Predictions of a model fitted to DFT (not simulated directly)

[ML-HSE06 hybrid DFT] vanadium pentoxide in Cc, No. 9, Cu on the vanadium site (Cu_V) (remark: further charges may be stable): E(+/0) - E_VBM = 0.73 eV
[ML-HSE06 hybrid DFT] Mn2GeO4 in Pnma, Al on Mn's site (remark: further charges may be stable): E(+/0) - E_VBM = 2.94 eV
[ML-HSE06 hybrid DFT] stannite-type Cu2CdGeTe4, interstitial H atom (H_i) (remark: further charges may be stable): E(+/0) - E_VBM = 0.59 eV
[ML-r²SCAN with HSE06 band edges] magnesium molybdenum nitride (Mg3MoN4) in P-1, No. 2, C on the N site (CN) (remark: further charges may be stable): E(+/0) - E_VBM = 0.62 eV